Estimates, from a fitted model

# ML-estimated θ_D [kelvin]
Yb2Te3, 167
Ag2LaSn2, 221
Sr9Zr3Sn2Se19, 218
Ti2AlC0.44N0.308Sb0.132, 639
BaZrSe3 (barium zirconium selenide), 223
Mn7O3, 439
Y0.95Eu0.05Ni2Al2, 357
Ca8Ga26.2Ge19.8, 282
Ca2Si4Re2CoO14, 462
La3SiIr, 176
HAs2 (Fd-3m, No. 227), 200
Sn3BiF15, 271
DyAsPt, 246
Li3GaFe2O6, 600
Fe0.92Ni0.08As, 408
YH6Br3N2, 217
Ge6LuMo6, 462
CeSi2Ag4, 255
K2Ti2As2O, 233
LuGe2Pt2 (I4/mmm, No. 139), 186
Ti3Al0.1Ga0.9, 436
La3Ni2B1.4Ga0.6N2.9 (I4/mmm), 315
PrInSi2 (P21/m, No. 11), 285
CePt2, 223
Ba2LaAlO5, 362
CeAlNi4, 371
Re3C7, 733
Zr0.97Se1.88S0.12, 222
BaAl9Pt2, 371
LaFeSn3, 230
Pd0.67Te0.3S1.7, 222
NaAl, 331